Machine-learning estimates, not calculations

With ML-estimated HSE, we obtain for the Al_Zn–Cr_i complex in wurtzite zinc(II) oxide a pairing energy for Al_Zn^+ + Cr_i^2+ → (Al_Zn–Cr_i)^3+ (positive = bound) of -1.11 eV.
With surrogate HSE, we obtain for Pt on Si's site next to interstitial Co in diamond cubic Si [Fd-3m] a pairing energy for neutral pair from neutral constituents (positive = bound) of 1.24 eV.
With ML-predicted HSE, we obtain for the Ag_Si–Ga_C complex in 4H-silicon carbide a pairing energy for neutral pair from neutral constituents (positive = bound) of 1.9 eV.
With ML-estimated HSE, we obtain for Sc on Ga's site next to Se on O's site in InGaZnO4 [P2/m] (an ordered alloy) a pairing energy for neutral pair from neutral constituents (positive = bound) of -0.1 eV.
Calculations on the La_Hf–Te_O complex in m-hafnia with ML-HSE yield a pairing energy for La_Hf^- + Te_O^2- → (La_Hf–Te_O)^3- (positive = bound) of 0.45 eV.
With ML-predicted HSE, we obtain for the Si_Cu–V_Cu complex in Cu2O (copper(I) oxide) [Pn-3m, No. 224] a pairing energy for Si_Cu^+ + V_Cu^- → (Si_Cu–V_Cu)^0 (positive = bound) of 0.88 eV.
With ML-estimated HSE, we obtain for interstitial H next to interstitial Mn in hexagonal La2O3 [P-3m1] a pairing energy for H_i^- + Mn_i^- → (H_i–Mn_i)^2- (positive = bound) of 0.14 eV.
Calculations on the C_i–Fe_i complex in cubic indium(III) phosphide [F-43m, No. 216] with ML-predicted HSE yield a pairing energy for Fermi energy at mid-gap (positive = bound) of 1.02 eV.
With surrogate HSE, we obtain for Zn on Zr's site next to interstitial F in monoclinic ZrO2 [P21/c] a pairing energy for Fermi energy at mid-gap (positive = bound) of -0.03 eV.
With surrogate HSE, we obtain for Na on Ti's site next to interstitial C in tetragonal SrTiO3 [I4/mcm] a pairing energy for Na_Ti^- + C_i^4+ → (Na_Ti–C_i)^3+ (positive = bound) of 0.83 eV.
Calculations on the Se_O–V_Mg complex in MgO (magnesia) [Fm-3m, No. 225] with surrogate HSE yield a pairing energy for Se_O^2+ + V_Mg^+ → (Se_O–V_Mg)^3+ (positive = bound) of 5.3 eV.
Calculations on the S_As–Sc_Ga complex in CuAu-I ordered In0.5Ga0.5As [P-4m2, No. 115] (an ordered alloy) with ML-estimated HSE yield a pairing energy for neutral pair from neutral constituents (positive = bound) of 0.24 eV.
Calculations on the Cl_As–Sn_Ga complex in ZB gallium(III) arsenide with ML-HSE yield a pairing energy for Cl_As^0 + Sn_Ga^+ + 2 e⁻ → (Cl_As–Sn_Ga)^- (positive = bound) of 0.69 eV.
Calculations on the C_Hf–P_Si complex in hafnon (hafnium orthosilicate) with ML-estimated HSE yield a pairing energy for neutral pair from neutral constituents (positive = bound) of 2.97 eV.
Calculations on the C_O–Sn_Ti complex in rutile titania [P42/mnm, No. 136] with ML-estimated HSE yield a pairing energy for Fermi level at the host's own trapped hole's level (positive = bound) of 0.08 eV.
With ML-estimated HSE, we obtain for Cl on O's site next to interstitial Ni in beta-Ga2O3 [C2/m] a pairing energy for Fermi level at the host's own trapped hole's level (positive = bound) of -0.81 eV.